Predictions of a model fitted to DFT for materials that may not exist (not simulated directly).

formula & symmetry & method & plasma frequency [eV] \\
\hline
FeAl$_{4}$Be$_{2}$Sc$_{13}$Zr$_{3}$ & Cm, monoclinic & ML-r2SCAN & 1.47 \\
Ni$_{2}$Cu$_{11}$Be & R3m, rhombohedral & ML-r2SCAN & 5.92 \\
AgGa$_{2}$La$_{6}$Te$_{6}$ & R3m, rhombohedral & ML-r2SCAN+rVV10 & 1.51 \\
Li3Mn8Ag3Mo2Cl8 & Immm & ML-r2SCAN+U+rVV10 & 1.48 \\
Sc2Ni6P5 & I4/mmm & ML-r2SCAN & 3.52 \\
Y$_{16}$Ge$_{2}$Te$_{3}$As$_{6}$Se$_{3}$ & P-6m2, hexagonal & ML-r2SCAN+rVV10 & 2.53 \\
VTaSbTeAs$_{2}$ & P-3m1, trigonal & ML-r2SCAN & 2.19 \\
ZnPdMg$_{4}$ & I422, tetragonal & ML-r2SCAN & 6.21 \\
CaIr2Au3 & Cmcm & ML-r2SCAN & 3.36 \\
AuCu$_{3}$Ti$_{8}$Se$_{16}$ & P2$_{1}$/m, monoclinic & ML-r2SCAN & 1.33 \\
PtRh$_{3}$La$_{2}$Sb$_{4}$ & I-4m2, tetragonal & ML-r2SCAN & 3.64 \\
AlCu$_{3}$Te$_{4}$ & P-43m, cubic & ML-r2SCAN & 3.78 \\
Au$_{2}$PdIr$_{2}$Co$_{6}$V & P-1, triclinic & ML-r2SCAN & 3.75 \\
Sr8Au & P43212 & ML-r2SCAN & 1.94 \\
Fe$_{3}$In$_{2}$Ba & Cmmm, orthorhombic & ML-r2SCAN & 3.54 \\
cubic Heusler GaNi$_{2}$Mn & - & ML-r2SCAN & 6.90 \\